Estimated by a model fitted to DFT

Crystal, Method, Remark, Ideal work of separation [J m⁻²]
RuAl(110) (Pm-3m)/GaSb(110) (F-43m), ML-r2SCAN+rVV10, this method failed a lab check: work of separation, 2.3